Rough figures, taken from calculations and perturbed at random.

For the segregation energy at the deepest site of Bi-doped Cu at 600 K, approximate r2SCAN yields about -1.46 eV.
At the approximate r2SCAN level, the segregation energy at the deepest site for Si in Pd at 400 K is about -1.9 eV.
With the approximate r2SCAN functional, the segregation energy at the deepest site for the I impurity in HCP Co at T = 700 K works out to -0.40 eV.
If you need the segregation energy at the deepest site for Co-doped Mo at 700 K, approximate r2SCAN gives about -1.3 eV.
We consider Fe-doped Mo at 800 K, for which the approximate r2SCAN segregation energy at the deepest site is -1.28 eV.
If you need the segregation energy at the deepest site for the La impurity in HCP Co at T = 500 K, approximate r2SCAN gives about -0.52 eV.
In this work, the segregation energy at the deepest site for W-doped Ir at 600 K at the approximate r2SCAN level is -0.2 eV.
With the approximate r2SCAN functional, the segregation energy at the deepest site for Mo-doped W at 800 K works out to about -0.39 eV.
In the case of Al in Ti at 800 K, the segregation energy at the deepest site from approximate r2SCAN is -0.10 eV.
If approximate r2SCAN is used for Y-doped Cu at 450 K, the resulting segregation energy at the deepest site is about -1.6 eV.
The approximate r2SCAN value of the segregation energy at the deepest site for Cr-doped Al at 850 K is -0.33 eV.
Checked the approximate r2SCAN segregation energy at the deepest site for Sc-doped Ti at 450 K and got about -0.22 eV.
Going by approximate r2SCAN, the segregation energy at the deepest site for W-doped Ta at 500 K should be about 0.01 eV.
With approximate r2SCAN, the segregation energy at the deepest site for Y in W at 800 K is about -2.2 eV.
Note on Ge in Pt at 650 K: segregation energy at the deepest site with approximate r2SCAN is about -1.22 eV.
